Output of a DFT surrogate for known or invented materials

Calculations on tetragonal Y32Sn3Pt15 [No. 125] with ML-DFT (r2SCAN) yield a bulk modulus of 73 GPa.
With ML-DFT (r2SCAN), we obtain for monoclinic Bi(OH)2F [No. 11] a bulk modulus of 47.3 GPa.
With ML-DFT (r2SCAN), we obtain for trigonal CaAgBeAu6 [No. 163] a bulk modulus of 105 GPa.
With ML-DFT (r2SCAN), we obtain for ZnFeSn2O6 [P1] a bulk modulus of 166 GPa.
With ML-DFT (r2SCAN), we obtain for PtGe64 [R-3m] a bulk modulus of 71 GPa.
With ML-DFT (r2SCAN), we obtain for tetragonal Ti2Rh2Au [No. 127] a bulk modulus of 191 GPa.
Calculations on La2YRhAl3Sn2 [Amm2] with ML-DFT (r2SCAN) yield a bulk modulus of 75 GPa.
Calculations on monoclinic Ba8AgAu2P [No. 10] with ML-DFT (r2SCAN) yield a bulk modulus of 14.6 GPa.
With ML-DFT (r2SCAN), we obtain for ZrNi4Al2 [P21/m] a bulk modulus of 164 GPa.
Calculations on NiPd8Au2 [P-1] with ML-DFT (r2SCAN) yield a bulk modulus of 175 GPa.
With ML-r2SCAN+U, we obtain for triclinic CsMnCr2O8 [No. 2] a bulk modulus of 28.4 GPa.
With ML-DFT (r2SCAN), we obtain for orthorhombic Si8Ni9Mo3 [No. 44] a bulk modulus of 220 GPa.
Calculations on Ac2MnP2 [P63/mmc] with ML-DFT-PBEsol yield a bulk modulus of 73 GPa.
With ML-r2SCAN+rVV10, we obtain for hexagonal Pt3Ta2O6 [No. 193] a bulk modulus of 199 GPa.
With ML-DFT-PBEsol, we obtain for hexagonal CrZn15 [No. 187] a bulk modulus of 100 GPa.
With ML-DFT (r2SCAN), we obtain for rhombohedral MoB2S4 [No. 146] a bulk modulus of 40.7 GPa.